Estimated by a model fitted to DFT

1. Ni3Si(100) [Pm-3m] grown on TeO2(100) [P4_12_12]: ML-r2SCAN+rVV10 (remark: this method failed a lab check: work of separation) separation work 1.58 J/m²
2. Ta2GaC(0001) [P6_3/mmc] grown on NaF(100) [Fm-3m]: ML-r2SCAN+rVV10 (remark: this method failed a lab check: work of separation) separation work 0.44 J/m²
3. Im-3m K(100) on F-43m AlP(110): ML-r2SCAN+rVV10 (remark: this method failed a lab check: work of separation) separation work 0.7 J/m²
4. RbO(011) [Immm] grown on GaF3(0001) [R-3c]: ML-r2SCAN+rVV10 separation work 0.84 J/m²